# A fitted model's guesses for possibly hypothetical materials (not simulated directly)

Q: What does ML-r2SCAN give for tetragonal Li$_{6}$CaGeP$_{2}$O$_{12}$ (I4/mmm, #139) (remark: without LO-TO splitting)?
A: The highest-frequency Γ mode without LO–TO splitting is 1081 1/cm.

Q: What does ML-r²SCAN+rVV10 give for a-Nb$_{0.53}$Zr$_{0.4}$Si$_{0.07}$O$_{x}$ (remark: a learned potential made the glass)?
A: The mass density is 4.69 g/cm^3.

Q: What does ML-r²SCAN+rVV10 with HSE06 band edges give for cubic ZrO$_{2}$ (111) on top of Al$_{4}$C$_{3}$ (0001)?
A: The valence band lineup (ZrO$_{2}$ measured from Al$_{4}$C$_{3}$) is -3.22 eV.

Task: estimate the ML-r2SCAN result for triclinic Nb$_{6}$Zn$_{6}$In$_{8}$Fe$_{15}$ (P1, #1).
Answer: ω$_{p}$ 1.53 eV

Task: estimate the ML-r2SCAN result for orthorhombic NdTe$_{3}$ (Cmcm, #63).
Answer: room-temperature resistivity 24.8 micro-ohm cm

Q: What does ML-r²SCAN with HSE06's shift give for a-La$_{0.54}$Hf$_{0.3}$Si$_{0.16}$O$_{x}$ (remark: a learned potential made the glass; this method failed a lab check)?
A: The predicted Tauc band gap is 5.58 eV.

Q: What does ML-r²SCAN+rVV10 with HSE06 band edges give for N on Te's site in AgAlTeSe (I212121) (remark: further charges may be stable)?
A: The acceptor ionization energy (0/-) is 0.09 eV.

Task: estimate the ML model of a learned potential result for amorphous Al54Ba25Si21 oxynitride with 37% N.
Answer: mass density 3.66 g/cm^3

Q: What does ML-r²SCAN+rVV10 give for Sr3Ta3IO10 (P1) (at 300 K)?
A: The lattice thermal conductivity κ$_{l}$ in the absence of isotopic disorder is 2.94 W/(m·K).

Task: estimate the ML-r²SCAN+rVV10 with HSE06 band edges result for P-3m1 ZrTe2(0001) on Pnma CuSbS2(001) (remark: this method failed a lab check).
Answer: barrier height Φ$_{Bn}$ 0.83 eV

Task: estimate the ML-r2SCAN result for a single selenium impurity atom in cubic Fe (Fm-3m, #225).
Answer: solution energy relative to the elemental solute 0.97 eV

Task: estimate the ML-RPBE result for the (112) facet of tetragonal Sc$_{4}$BBi$_{2}$ (I4/mmm, #139).
Answer: surface formation energy 0.71 J m-2

Task: estimate the ML-r²SCAN+rVV10 result for bilayer HfNBr (group 59) (remark: this method failed a lab check).
Answer: separation work 0.254 J m-2

Task: estimate the ML-r2SCAN result for the (11-1) surface of Y2Pt3Al9 (C2/c).
Answer: workfunction 3.95 eV

Q: What does ML-r2SCAN give for YbRhF6 (Fm-3m)?
A: The electron effective mass m* is 34 m_e.

Q: What does ML-r²SCAN+rVV10 give for orthorhombic Na$_{3}$Re$_{2}$FCl$_{10}$ (Pbcn, #60)?
A: The electron effective mass m* is 18.6 m_e.